These calculated values have been blurred a little, so none is exact.

The approximate r2SCAN meta-GGA functional places the 3D migration barrier for Ni migration by the vacancy mechanism in TiN (Fm-3m, rock-salt, on Ti's site, paired with a vacancy of Ti) at 2.7 eV.
Within approximate r2SCAN meta-GGA, the GB segregation free energy for As in Mo at 700 K comes to about -1.28 eV.
The approximate HSE06 hybrid DFT result for the (−1/0) CTL below the CBM of Al on Zr's site next to W on Hf's site in HfZrO4 (Pc, an ordered alloy) is 2.03 eV.
Approximate r2SCAN meta-GGA activation energy of the diffusion coefficient for diffusion of rhodium-site rhenium via rhodium vacancies in Rh (Fm-3m, fcc): 4.21 eV.
The approximate r2SCAN+rVV10 functional places the ideal work of separation (W_sep) for Ir(001) on MoB2(01−12) (rhombohedral MoB2 structure) at 5.00 J/m^2.
The approximate r2SCAN meta-GGA number for the 3D migration barrier of diffusion of carbon-site nitrogen via carbon vacancies in SiC (F-43m, 3C, 1+ charge state) is about 3.9 eV.
